Approximate values: calculated results with some random noise added.

Property: pair binding energy (Mo<sub>In</sub><sup>•</sup> + Zr<sub>In</sub><sup>•</sup> → (Mo<sub>In</sub>-Zr<sub>In</sub>)<sup>••</sup>, energy cost of separating the pair); system: a Mo–Zr defect pair (Mo<sub>In</sub>–Zr<sub>In</sub>) in cubic In<sub>2</sub>O<sub>3</sub>; approximate r2SCAN value: about -0.11 eV.
Estimated pair binding energy (La<sub>Hf</sub>′ + Ta<sub>Hf</sub>′ → (La<sub>Hf</sub>-Ta<sub>Hf</sub>)′′, energy cost of separating the pair) for a La–Ta defect pair (La<sub>Hf</sub>–Ta<sub>Hf</sub>) in ordered Hf<sub>0.5</sub>Zr<sub>0.5</sub>O<sub>2</sub> (Pc, alloy in an ordered configuration) (approximate PBE0): about 0.0 eV.
Within approximate HSE06, the migration energy in the (0 0 1) plane for Cu interstitial migration in bulk 2H-WS<sub>2</sub> (P6<sub>3</sub>/mmc, 1+ charge state) comes to 0.35 eV.
Approximate r2SCAN predicts the vacancy–solute binding energy (positive values indicate attraction) for diffusion of Rh-site Si via Rh vacancies in fcc Rh (Fm-3m) to be about 0.06 eV.
For reference, the approximate r2SCAN pair binding energy (S<sub>Si</sub><sup>×</sup> + S<sub>Si</sub><sup>•</sup> → (S<sub>Si</sub>-S<sub>Si</sub>)<sup>•</sup>, energy cost of separating the pair) for S on Si's site next to S on Si's site in diamond cubic Si (Fd-3m) is 2.79 eV.
With approximate HSE06+SOC, the valence band step from the second layer to the first layer for the junction between AlGaN (Al fraction 0.6875) and AlGaN (Al fraction 0.25) (substrate: AlN(0001)) (remark: this method failed a lab check: barrier for holes) is -0.41 eV.
What does approximate r2SCAN (VASP, relaxed) give for the change in electron Schottky barrier height of Al substituting for Si in atomic layer 2 of the interface between amorphous Ti<sub>0.50</sub>Si<sub>0.50</sub> and Si (site 1, coordinated by 1 Ti and 4 Si, sample 11)? about 0.19 eV.
The approximate r2SCAN (VASP, unrelaxed, cells: 2) result for the segregation energy ΔE<sub>seg</sub> vs. bulk of substitutional P on Si site 1 (1 Ge and 3 Si neighbors) in layer 3 of the a-Ti<sub>0.62</sub>(Si,Ge)0.38/Si<sub>0.5</sub>Ge<sub>0.5</sub> interface (sample 2) is -0.70 eV.
Approximate dielectric-dependent hybrid+SOC predicts the valence band step from the second layer to the first layer for the junction between Ba<sub>0.5</sub>Pb<sub>0.5</sub>HfO<sub>3</sub> and SrHfO<sub>3</sub> (substrate: BaSnO<sub>3</sub>(001)) to be about 0.9 eV.
